Estimated by a model fitted to DFT

Calculations on Hf on Ga's site next to Hf on Ga's site in wurtzite GaN with surrogate HSE06 yield an energy released by the reaction Hf_Ga(+1) + Hf_Ga(+1) + e⁻ → Hf_Ga–Hf_Ga(+1) of -0.17 eV.
Calculations on substitutional Li on the Hf site and the Na_i defect on neighbouring sites in baddeleyite-type HfO2 with estimated HSE06 yield a pair binding energy at total charge +1 of 1 eV.